{"formula": "SrAgZnGa₂", "sg": "I4̄m2", "case": "(1110) facet", "xc": "an ML model of the study of adsorption in HSE06 (starting from r²SCAN's structures)", "energy of adsorption of HCOO from the Heyd–Scuseria–Ernzerhof (HSE06) functional [eV]": -2.56}
{"formula": "K₃Na₂SnP₃", "sg": "Cmce", "case": "(1 3 0) facet", "xc": "an ML model of the study of adsorption in HSE06 (starting from r²SCAN+rVV10's structures)", "energy of adsorption of CO from the Heyd–Scuseria–Ernzerhof (HSE06) functional [eV]": -0.46}
{"formula": "GaTi9Se16", "sg": "Pc", "case": "(001) surface", "xc": "an ML model of the study of adsorption in HSE06 (starting from r²SCAN's structures)", "energy of hydrogen adsorption with the Heyd–Scuseria–Ernzerhof (HSE06) functional [eV]": -0.12}
{"formula": "Sr2ZrNb4O9", "sg": "P4/mmm", "case": "(001) surface", "xc": "ML-RPBE", "adsorption energy of atomic oxygen at the GGA-RPBE level [eV]": -0.99}
{"formula": "La2Ti4Au3", "sg": "C2/m", "case": "(20-1) surface", "xc": "ML-RPBE", "adsorption energy of atomic oxygen at the GGA-RPBE level [eV]": -2.87}
{"formula": "SrZn4O4", "sg": "P4/nbm", "case": "(100) surface", "xc": "ML-r2SCAN meta-GGA", "r2SCAN-calculated fluorine adsorption energy ΔE_F [eV]": -1.14}
{"formula": "Ca(BF₄)₃", "sg": "P6₃/m", "case": "(101̄1) facet", "xc": "ML-RPBE", "adsorption energy of atomic nitrogen at the GGA-RPBE level [eV]": 2.46}
{"formula": "CeAuIn", "sg": "P6̄2m", "case": "(101̄0) facet", "xc": "ML-RPBE", "adsorption energy of atomic hydrogen at the GGA-RPBE level [eV]": -0.40}
{"formula": "Sr3Ru2O7", "sg": "I4/mmm", "case": "(112) surface", "xc": "ML-r2SCAN meta-GGA", "r2SCAN-calculated hydrogen adsorption energy ΔE_H [eV]": -1.04}
{"formula": "Ti₃Mo₂N", "sg": "Immm", "case": "(0 0 1) facet", "xc": "an ML model of the study of adsorption in HSE06+D4 (starting from r²SCAN's structures)", "E_ads of OH (HSE06+D4) [eV]": -2.01}
{"formula": "Ta₂Al₃V₃Ga₂Te₅", "sg": "C222₁", "case": "(1 1 0) facet", "xc": "an ML model of the study of adsorption in HSE06 (starting from r²SCAN's structures)", "energy of chlorine adsorption with the Heyd–Scuseria–Ernzerhof (HSE06) functional [eV]": -1.54}
{"formula": "GdRe4Si2", "sg": "P42/mnm", "case": "(301) surface", "xc": "an ML model of the study of adsorption in HSE06+D4 (starting from r²SCAN+rVV10's structures)", "adsorption energy ΔE_S calculated with HSE06+D4 [eV]": -3.03}
{"formula": "Ag2SnSe2", "sg": "R-3m", "case": "(01-12) surface", "xc": "ML-RPBE", "adsorption energy of atomic carbon at the GGA-RPBE level [eV]": 4.80}
{"formula": "K₄RuO₄", "sg": "C2/m", "case": "(1 0 1̄) facet", "xc": "ML-RPBE", "adsorption energy of atomic nitrogen at the GGA-RPBE level [eV]": 1.36}
{"formula": "Ta₇Ni₆", "sg": "R3̄m", "case": "(0001) facet", "xc": "ML-RPBE", "adsorption energy of atomic oxygen at the GGA-RPBE level [eV]": -2.15}
{"formula": "Zr₆Ag₁₆Al₇", "sg": "Fm3̄m", "case": "(1 1 1) facet", "xc": "ML-RPBE", "adsorption energy of atomic hydrogen at the GGA-RPBE level [eV]": -0.82}